Neural-network predictions for possibly hypothetical materials (not first-principles results)

O9PdRa3RuY in #12 was studied in ML-DFT-r2SCAN (remark: without LO-TO splitting), where its highest-frequency Γ mode without LO–TO splitting equals 747 cm⁻¹.